- monoclinic Sb₅As₁₀Au₆ (C2/m): ML-DFT-r2SCAN phonon-limited resistivity at 300 K 56 μΩ cm
- orthorhombic IrScGe (Pnma): ML-DFT-PBEsol phonon-limited resistivity at 300 K 70 μΩ cm